Estimates for ideal, clean interfaces

With estimated r2SCAN+rVV10, we obtain for Pm-3m HoRh(100) on Immm V3B4(001) a work of separation per unit area of 4.71 J m-2.

Calculations on CsF(100) [Fm-3m] covered by WS<sub>2</sub>(0001) [P6<sub>3</sub>/mmc] with estimated r2SCAN+rVV10 yield a work of separation per unit area of 0.27 J m-2.

With estimated r2SCAN+rVV10, we obtain for HfS<sub>2</sub>(0001) [P-3m1] covered by K(111) [Im-3m] (remark: this method failed a lab check: work of separation) a work of separation per unit area of 0.98 J m-2.

With estimated r2SCAN+rVV10, we obtain for I4/mmm TiGa3(001) on Pm-3m LaZn(100) a work of separation per unit area of 2.59 J m-2.

With estimated r2SCAN+rVV10, we obtain for Fm-3m LuS(100) on P63/mmc Cd(0001) a work of separation per unit area of 1.06 J m-2.

With estimated r2SCAN+rVV10, we obtain for LiF(100) [Fm-3m] covered by ZnCr<sub>2</sub>O<sub>4</sub>(100) [Fd-3m] a work of separation per unit area of 0.53 J m-2.

With estimated r2SCAN+rVV10, we obtain for Mo<sub>2</sub>N(001) [I4<sub>1</sub>/amd] covered by Sb(01-15) [R-3m] a work of separation per unit area of 1.89 J m-2.

Calculations on WS<sub>2</sub>(0001) [P6<sub>3</sub>/mmc] covered by NiSi(001) [Pnma] with estimated r2SCAN+rVV10 (remark: this method failed a lab check: work of separation) yield a work of separation per unit area of 0.56 J m-2.